formula; symmetry; case; method; diffusion barrier [eV]
AgZnGaS3; Cm; Ag migration by the interstitial mechanism, charge: 1, path: the easiest; ML-r2SCAN+rVV10 on a learned potential's paths; 0.07
La3NiAlS7; Fmm2; Al migration by the vacancy mechanism, charge: 1, path: the easiest; ML-r2SCAN on a learned potential's paths; 1.48
SmAlO3; Pm-3m, cubic; interstitial Sm (Sm_{i}) diffusion, ion charge: 3, path: the easiest; ML-r2SCAN on a learned potential's paths; 1.39
Y2Zr2O7; P-1, triclinic; Y vacancy migration, ion charge: 3, path: the easiest; ML-HSE06 on a learned potential's paths; 2.51